Learned estimates of DFT results for real and hypothetical materials (not calculations).

Hf4Mn4O21 (space group P2/c) | ML-HSE06 | ε∞ 4.57
ZnSnN2 (space group I-42d, No. 122) | ML-r2SCAN | ε_elec from r2SCAN 8.4